Calculated results with some random noise added

Compound	Space group	System	Functional	Remark	Result
HfZrO4	Pc	Al_Zr-La_Hf complex, an ordered alloy	approximate HSE06	the host may rearrange around Al_Zr–La_Hf(0)	(0/-2) level measured from the valence band maximum 1.29 eV
2H-MoS2	-	Se on S's site next to a vacancy of S	approximate HSE06	Se_S–v_S(-1) has its parts in two layers	thermodynamic charge transition level (0/-1) from the valence band 0.58 eV
monoclinic HfO2	-	complex of S replacing an O atom and a W atom occupying a Hf site	approximate HSE06	S_O–W_Hf(+8) may not be converged; S_O–W_Hf(+6) may not be converged; the host may rearrange around S_O–W_Hf(+6); the host may rearrange around S_O–W_Hf(+8); a level of S_O–W_Hf may be missing	transition level above valence band (+8/+6) 1.1 eV
alpha-Al2O3	R-3c	F_O-V_O pair	approximate HSE06	-	thermodynamic +1/0 level above the valence band 6.91 eV
wurtzite GaN	-	nearest-neighbour configuration of a single Li atom replacing Ga and a single H interstitial	approximate HSE06	-	ε(+1/0) − E_V 0.45 eV
beta-Si3N4	-	complex of aluminum on the silicon site and interstitial oxygen	approximate HSE06	-	transition level above valence band (+1/0) 0.29 eV
4H-silicon carbide	-	defect pair of substitutional vanadium on the Si site and substitutional Cl on the C site	approximate HSE06 hybrid DFT	-	(+1/0) defect level above the top of the valence band 2.92 eV
α-quartz GeO2	P3121	N_O substitution	approximate HSE06	-	E(+1/0) − E_VBM 1.65 eV
monoclinic ZrO2	-	interstitial H with the Hf-on-Zr substitution as its nearest neighbour	approximate HSE06	-	E(+1/-1) − E_VBM 3.78 eV
zinc-blende ZnSe	-	complex of substitutional Cl on the Se sublattice and the Se vacancy	approximate HSE06	the host may rearrange around Cl_Se–v_Se(+1)	+3/+1 ionization level above the VBM 1.18 eV
C	Fd-3m	Si at a site normally held by C adjacent to a single Si atom replacing C	approximate HSE06	-	+1/0 thermodynamic level (from VBM) 0.43 eV
rhombohedral LaAlO3	R-3c	nearest-neighbor pair of a vacant lanthanum site and nitrogen at an oxygen site	approximate HSE06	-	thermodynamic +1/-3 level above the valence band 2.34 eV